monoclinic zinc diarsenide (100) with a titanium disilicide (111) (Fddd) overlayer
functional: ML-r2SCAN+rVV10
interface dipole Δ: 0.43 eV

tetragonal K₅Ir₈B₈ (#139)
functional: ML-r2SCAN+rVV10
spin polarization ratio at the Fermi energy (absolute value): 9.2 %

rhombohedral Ni₃Pd₂ (#166)
functional: ML-DFT-r2SCAN
FM stabilisation energy against the most favourable competing order: 8 meV per magnetic atom

hexagonal aluminum nitride (#186), germanium incorporated on the aluminum sublattice, growth conditions giving the lowest defect formation energy
functional: ML-r2SCAN with HSE06 band edges
remark: further charges may be stable
E_f(q = 0, EF = E_VBM): 2.98 eV

AcIO5 (C2/c)
functional: ML-DFT-r2SCAN
bulk modulus: 114 GPa

trigonal silica(01-11) covered by cubic cobalt monosilicide (110)
functional: ML-r2SCAN+rVV10 with HSE06 band edges
remark: this method failed a lab check
hole barrier height: 4.21 eV

ZnIn2Ga8 (P4/mmm)
functional: ML-DFT-r2SCAN
volume: 20.0 Å³ per atom

tin(100)/sodium oxide (111) (antifluorite type)
functional: ML-r2SCAN+rVV10
remark: this method failed a lab check
angle of contact: 107 degrees

rhombohedral CsNdS₂ (#166)
functional: ML-r2SCAN+rVV10 and r2SCAN
electron polaron effective mass: 0.75 mₑ

cubic germanium(110) with an orthorhombic potassium cuprate(III) (110) overlayer, fit 2
functional: ML-r2SCAN+rVV10
interface dipole Δ: -1.97 eV

monoclinic SrPbCoFeO₆ (#7)
functional: ML-r2SCAN+U
splitting between the lowest CB and the next like-spin CB: 0.41 eV

orthorhombic CaMg₁₄ZnO₁₆ (#47)
functional: ML-DFT-r2SCAN
volume: 9.60 Å³ per atom

tetragonal Li₂RhMgC (#123)
functional: ML-DFT-r2SCAN
ρλ product along the best axis: 7.9 ×10⁻¹⁶ Ω m²

Fr3Ge2O8 (R-3m)
functional: ML-DFT-r2SCAN
minimum plasma frequency: 0.32 eV

HfSe4Cl (P-1)
functional: ML-r2SCAN+rVV10 shifted to the HSE06 gap
ideal solar cell efficiency η (thickness L = 0.5 μm, direct absorption): 22.1 %

orthorhombic PbTiSnO₆ (#29)
functional: ML-r2SCAN + SOC
spin-splitting energy ΔE (CB): 0.0 meV